ML estimates for materials that may not exist (not first-principles results).

compound & theory & remark & result \\
\hline
LaAl0.75Lu0.25O3/CaHf0.25Sn0.75O3 heterojunction, pseudomorphic on Sr0.5Pb0.5HfO3(001) & an ML model of a dielectric-dependent hybrid + SOC & this method failed a lab check & VBM of LaAl0.75Lu0.25O3 relative to CaHf0.25Sn0.75O3 0.84 eV \\
β-(In0.125Ga0.875)2O3/β-Al1.25In0.25Ga0.5O3 heterojunction, pseudomorphic on β-Al0.75Ga1.25O3(001) & an ML model of a dielectric-dependent hybrid + SOC & this method failed a lab check & VBM of β-In0.25Ga1.75O3 relative to β-Al1.25In0.25Ga0.5O3 0.25 eV \\